Estimates for ideal, clean interfaces

Co(0001) on ZrN(001) (rock salt structure) was studied in ML-predicted r2SCAN+rVV10 (remark: this method has passed no lab check, and failed one on pairs that react), where its separation work equals 2.9 J m-2.

Within ML-predicted r2SCAN+rVV10, a monoclinic TaSb2(001)/tetragonal TiH2(101) junction is found to have an ideal work of separation (W_sep) of 2.3 J m-2.

an orthorhombic BaPd(010)/hexagonal MgTe(10-10) junction was studied in ML-predicted r2SCAN+rVV10 (remark: this method failed a lab check: work of separation), where its ideal work of separation (W_sep) equals 1 J m-2.

Within ML-predicted r2SCAN+rVV10, I4/mmm NbGa3(001) on P4/mmm BaNb4O6(001) is found to have an ideal work of separation (W_sep) of 1.4 J m-2.

Within ML-predicted r2SCAN+rVV10, Os(0001) on a WO3(−101) (monoclinic tungsten trioxide type) substrate (remark: this method failed a lab check: a work of adhesion's change between two substrates) is found to have a separation work of 0.9 J m-2.

Within ML-predicted r2SCAN+rVV10, a rhombohedral PdCoO2(01-12)/cubic PrPt2(111) junction is found to have an ideal work of separation (W_sep) of 3 J m-2.

a cubic PaAs(100)/hexagonal Hf2S(0001) junction was studied in ML-predicted r2SCAN+rVV10, where its ideal work of separation (W_sep) equals 2.9 J m-2.

an orthorhombic Cu3Ge(100)/tetragonal TaNi2(110) junction was studied in ML-predicted r2SCAN+rVV10, where its ideal work of separation (W_sep) equals 3.7 J m-2.

C2/m Lu2Si2O7(110) on P63/mmc BN(0001) was studied in ML-predicted r2SCAN+rVV10, where its ideal work of separation (W_sep) equals 0.3 J m-2.

Within ML-predicted r2SCAN+rVV10, Pnma GdScO3(110) on I41/amd BaCu2O2(100) is found to have an ideal work of separation (W_sep) of 1.5 J m-2.

a hexagonal Os(10-11)/monoclinic Sr2Ru3O10(100) junction was studied in ML-predicted r2SCAN+rVV10, where its ideal work of separation (W_sep) equals 2.3 J m-2.

Within ML-predicted r2SCAN+rVV10, a trigonal ZrTe2(0001)/rhombohedral Ni3S2(10-11) junction is found to have an ideal work of separation (W_sep) of 0.5 J m-2.

Within ML-predicted r2SCAN+rVV10, a tetragonal SrGa4(112)/cubic ScAuSn(110) junction (remark: this method failed a lab check: work of separation) is found to have an ideal work of separation (W_sep) of 1.8 J m-2.

Within ML-predicted r2SCAN+rVV10, a hexagonal AuSn(10-11)/orthorhombic SrSn(010) junction is found to have an ideal work of separation (W_sep) of 1.5 J m-2.

Within ML-predicted r2SCAN+rVV10, an orthorhombic YGe(001)/orthorhombic AgCuS(100) junction (remark: this method failed a lab check: work of separation) is found to have an ideal work of separation (W_sep) of 1.7 J m-2.

Within ML-predicted r2SCAN+rVV10, I4/mmm TiAl3(112) on Pm-3m NdZn(100) is found to have an ideal work of separation (W_sep) of 2.6 J m-2.

an orthorhombic Zr2Se(100)/hexagonal NbAu2(10-10) junction was studied in ML-predicted r2SCAN+rVV10, where its ideal work of separation (W_sep) equals 3.1 J m-2.

I4/mmm Pt2Si(112) on Pm-3m Ca3SnO(110) was studied in ML-predicted r2SCAN+rVV10 (remark: this method failed a lab check: work of separation), where its ideal work of separation (W_sep) equals 2 J m-2.

a cubic VH2(111)/cubic Ti3AlC(111) junction was studied in ML-predicted r2SCAN+rVV10, where its ideal work of separation (W_sep) equals 3.9 J m-2.

Within ML-predicted r2SCAN+rVV10, a monoclinic TaS3(10-2)/cubic LaBi(100) junction is found to have an ideal work of separation (W_sep) of 0.7 J m-2.

Within ML-predicted r2SCAN+rVV10, R-3m NaInS2(10-11) on P63/mmc WSe2(0001) is found to have an ideal work of separation (W_sep) of 0.3 J m-2.

a hexagonal Ru(10-10)/cubic SiC2N4(110) junction was studied in ML-predicted r2SCAN+rVV10 (remark: this method failed a lab check: work of separation), where its ideal work of separation (W_sep) equals 0.9 J m-2.

Zn(0001) on a PtCoO2(01−12) (delafossite type) substrate was studied in ML-predicted r2SCAN+rVV10 (remark: this method has passed no lab check, and failed one on pairs that react), where its separation work equals 1.5 J m-2.

a cubic TbHg(100)/cubic CaSe(100) junction was studied in ML-predicted r2SCAN+rVV10 (remark: this method failed a lab check: work of separation), where its ideal work of separation (W_sep) equals 0.9 J m-2.